Estimated by a model fitted to DFT

When a complex of substitutional fluorine on the oxygen sublattice and substitutional lithium on the hafnium sublattice in baddeleyite-type HfO2 is calculated with surrogate HSE06 (remark: shallow levels aren't counted), the position of the 0/-2 level above the VBM is 1.5 eV.
When a Cl_i interstitial next to an extra, interstitial Li atom in silicon is calculated with ML-HSE06 (remark: shallow levels aren't counted), the +2/+1 level, VBM-referenced is 0.67 eV.
When Lu on Ga's site next to Nb on Ga's site in β-Ga2O3 is calculated with ML-HSE06 (remark: shallow levels aren't counted), the +2/+1 thermodynamic level (from VBM) is 2.82 eV.
We ran ML-HSE06 on Si on the Ge site beside S at an O site in alpha-quartz GeO2 (P3121) (remark: shallow levels aren't counted) and found that its energy of the +4/+3 transition above the valence band top is 0.04 eV.
We ran ML-HSE06 on hafnium at a tin site next to molybdenum substituting for tin in litharge-type SnO (remark: shallow levels aren't counted) and found that its +2/+1 ionization level above the VBM is 0.34 eV.
When a single Zn interstitial with a single Li interstitial as its nearest neighbour in wurtzite ZnO is calculated with estimated HSE06 (remark: shallow levels aren't counted), the E(+3/+1) − E_VBM is 2.28 eV.
We ran estimated HSE06 on the C_Zr-C_i pair in monoclinic ZrO2 (remark: shallow levels aren't counted) and found that its ε(-2/-4) − E_V is 4.57 eV.
When yttrium substituting for silicon beside tungsten at a hafnium site in HfSiO4 (I41/amd) is calculated with ML-predicted HSE06 (remark: shallow levels aren't counted), the -2/-3 ionization level above the VBM is 6.54 eV.
We ran surrogate HSE06 on antimony on the gallium site paired with a gallium vacancy in wurtzite GaN (P63mc) (remark: shallow levels aren't counted) and found that its transition level for +2/+1 relative to the VBM is 0.5 eV.
When the W_Zn-N_i complex in zinc-blende ZnS is calculated with ML-predicted HSE06 (remark: shallow levels aren't counted), the (+1/0) level measured from the valence band maximum is 2.12 eV.
We ran surrogate HSE06 on B on Si's site next to Mg on Si's site in orthorhombic Si2N2O (remark: shallow levels aren't counted) and found that its thermodynamic +1/0 level above the valence band is 0.45 eV.
We ran ML-predicted HSE06 on substitutional F on the C sublattice paired with S at a Si site in 4H-SiC (P63mc) (remark: shallow levels aren't counted) and found that its position of the 0/-1 level above the VBM is 2.92 eV.
We ran surrogate HSE06 on the Y-on-Al substitution and one C atom in place of a host Al atom on neighbouring sites in wurtzite AlN (P63mc) (remark: shallow levels aren't counted) and found that its energy of the -2/-3 transition above the valence band top is 4.99 eV.
When P on O's site next to Zn on Al's site in α-Al2O3 (R-3c) is calculated with estimated HSE06 (remark: shallow levels aren't counted), the position of the 0/-1 level above the VBM is 3.3 eV.
When the Sn_Ce-V_O pair in fluorite CeO2 is calculated with surrogate HSE06 (remark: shallow levels aren't counted), the +2/0 level, VBM-referenced is 2.68 eV.
When carbon replacing an oxygen atom paired with interstitial nickel in bixbyite In2O3 is calculated with surrogate HSE06 (remark: shallow levels aren't counted), the +6/+4 level relative to the VBM is 1.22 eV.
When a H interstitial next to an extra, interstitial H atom in rock-salt MgO is calculated with surrogate HSE06 (remark: shallow levels aren't counted), the ε(+2/0) above the valence band maximum is 3.77 eV.
We ran ML-predicted HSE06 on a chromium atom at an interstitial site next to interstitial silicon in beta-Si3N4 (remark: shallow levels aren't counted) and found that its transition level above valence band (+2/+1) is 2.4 eV.
We ran surrogate HSE06 on the F_As-K_i complex in zinc-blende BAs (remark: shallow levels aren't counted) and found that its location of ε(+1/0) above the valence band edge is 0.78 eV.
When a nearest-neighbor pair of substitutional Ta on the Hf sublattice and Ag in place of one Hf atom in Hf0.5Zr0.5O2 in hafnia's polar orthorhombic form, with Hf and Zr in alternate (001) planes is calculated with ML-predicted HSE06 (remark: shallow levels aren't counted), the location of ε(+2/+1) above the valence band edge is 0.4 eV.
We ran ML-predicted HSE06 on Te on O's site next to interstitial Cr in tetragonal SrTiO3 (remark: shallow levels aren't counted) and found that its location of ε(+2/+1) above the valence band edge is 2.14 eV.
We ran estimated HSE06 on a nearest-neighbor pair of interstitial O and a Co interstitial in zinc-blende SiGe (F-43m) (an ordered alloy) (remark: shallow levels aren't counted) and found that its +1/0 thermodynamic level (from VBM) is 1.03 eV.
When Re on Zr's site next to a vacancy of Zr in ZrSiO4 (I41/amd) is calculated with surrogate HSE06 (remark: shallow levels aren't counted), the -3/-4 thermodynamic level (from VBM) is 5.17 eV.
We ran estimated HSE06 on the 1NN complex of Si on the S sublattice with the Y_Mo substitutional defect in bulk 2H-MoS2 (remark: shallow levels aren't counted) and found that its ε(+1/0) − E_V is 0.14 eV.